Rough figures, taken from calculations and perturbed at random.

Approximate DFT (r2SCAN) puts the segregation energy at the deepest site for tantalum in ruthenium at 850 K at about -0.4 eV.
If approximate DFT (r2SCAN) is used for germanium in tungsten at 400 K, the resulting segregation energy at the deepest site is -1.9 eV.
Modelling thallium in iridium at 500 K with approximate DFT (r2SCAN), one finds that the segregation energy at the deepest site is -1.51 eV.
For the segregation energy at the deepest site for Rh dissolved in Co (hcp) at 600 K, the approximate DFT (r2SCAN) value is 0.1 eV.
If you need the segregation energy at the deepest site for Zr dissolved in Co (hcp) at 400 K, approximate DFT (r2SCAN) gives about -0.74 eV.
The value we adopt for the approximate DFT (r2SCAN) segregation energy at the deepest site of thallium in ruthenium at 450 K is about -1.48 eV.
When iron in molybdenum at 800 K is treated with approximate DFT (r2SCAN), the segregation energy at the deepest site is -0.81 eV.
For niobium in nickel at 900 K, the segregation energy at the deepest site expected from approximate DFT (r2SCAN) is -0.6 eV.
The approximate DFT (r2SCAN) functional places the segregation energy at the deepest site for antimony in cobalt at 650 K at -1.11 eV.
The approximate DFT (r2SCAN) value of the segregation energy at the deepest site for nickel in silver at 800 K is about -0.15 eV.
The approximate DFT (r2SCAN) functional places the segregation energy at the deepest site for K dissolved in Co (hcp) at 800 K at about -1.67 eV.
If you need the segregation energy at the deepest site for oxygen in titanium at 700 K, approximate DFT (r2SCAN) gives about -0.30 eV.
